Estimates, from a fitted model

Columns: ML-estimated bulk modulus B [GPa]; ML-estimated Debye temperature [K]; ML-estimated Young's modulus [GPa]; ML-estimated atomic volume [Å³]; ML-estimated formation enthalpy [eV/atom]
Y1.7Sc0.3BH3.9 80 520 131 11.14 -0.69
Rb2ZnF4 43 285 50 16.98 -2.9
Hf0.92S0.25Se0.75 130 293 170 19.24 -1.4
TmCoS3 80 322 112 17.94 -1.4
ErGa2P3 78 342 105 20.9 -0.8
B0.67C0.31N0.69 310 1602 720 6.64 -1.0
Zr0.95Ce0.05O2 170 548 222 11.55 -3.8
BaGe3Ni 74 313 111 20.3 -0.51
TbCrP3 120 423 166 16.68 -0.9
Co4B5 270 714 350 7.83 -0.28
Mg0.49V0.2415Nb0.2415Rh0.027O 170 618 252 10.26 -2.7
Cs3La2Br9 15 136 19.7 37.9 -2.3
RbEu(CuAs)4 51 210 60 20.0 -0.51
Zr3Tl2O9 180 410 182 12.62 -2.7
ReN3 (#187) 120 384 182 11.44 0.26
P2S3 14 226 27.0 23.1 -0.25